Calculated results with some random noise added

Formula  Space group  Case  Method  Remark  Result
ZnO  P63mc  Ta atom at an interstitial site [+5], wurtzite  approximate r2SCAN  In r2SCAN a form with the displaced host atom further from the guest, or the host further rearranged, lies up to 0.8 eV below the lowest compact form  kinetic barrier to long-range diffusion (within the (0 0 1) plane) 1.03 eV
Hf0.5Zr0.5O2 in hafnia's polar orthorhombic form, with Hf and Zr in alternate (001) planes  -  W on interstitial sites [+2]  approximate HSE06  -  migration barrier (along [0 0 1]) 3.5 eV
NiSi  -  Zr_Ni + V_Ni complex, orthorhombic  approximate r2SCAN  -  migration barrier (along [0 1 0]) 2.21 eV
InP  F-43m  interstitial Pt diffusion, zinc-blende, charge 0  approximate HSE06  -  migration barrier (in all three dimensions) 1.14 eV
Si2N2O  Cmc21  interstitial As atoms in charge state +1, orthorhombic  approximate r2SCAN  At the highest saddle the closed shell isn't the lowest electronic state; If the spin changes on the way, to 2 unpaired electrons, the barrier in r2SCAN could be as low as 0.53 eV; If the spin changes on the way, to 2 unpaired electrons, the barrier in HSE06 could be as low as 0.58 eV  migration barrier (along [0 0 1]) 0.49 eV
fcc Rh  -  B interstitial  approximate r2SCAN  -  rate-limiting migration barrier (in all three dimensions) 2.14 eV
bixbyite Sc2O3  -  F(O) diffusing via V(O) in the +1 charge state  approximate r2SCAN  At the highest saddle the closed shell isn't the lowest electronic state  kinetic barrier to long-range diffusion (in all three dimensions) 2.39 eV
BN  F-43m  interstitial F in charge state +1, zinc-blende  approximate r2SCAN  r2SCAN's barrier changed by +0.38 eV from the smaller supercell to the larger, so it may not be converged in the cell's size  migration barrier (in all three dimensions) 1.23 eV
BeO  -  In_Be–V_Be complex carrying total charge -1, wurtzite  approximate r2SCAN  -  rate-limiting migration barrier (within the (0 0 1) plane) 2.17 eV
bixbyite In2O3  -  Co_i^+3  approximate r2SCAN  At the highest saddle the closed shell isn't the lowest electronic state; If the spin changes on the way, to 2 unpaired electrons, the barrier in r2SCAN in the smaller cell could be as low as 1.27 eV; If the spin changes on the way, to 4 unpaired electrons, the barrier in r2SCAN could be as low as 1.04 eV; If the spin changes on the way, to 4 unpaired electrons, the barrier in HSE06 could be as low as 0.83 eV  long-range migration barrier (in all three dimensions) 1.48 eV
SiC  P63mc  vacancy-mediated boron diffusion, 4H, on Si's site, paired with a vacancy of Si, charge -2, unpaired electrons: 3  approximate HSE06  -  rate-limiting migration barrier (within the (0 0 1) plane) 3.47 eV
SrTiO3  I4/mcm  interstitial Hf diffusion, tetragonal, charge +3, unpaired electrons: 1  approximate HSE06  -  migration barrier (in all three dimensions) 3.01 eV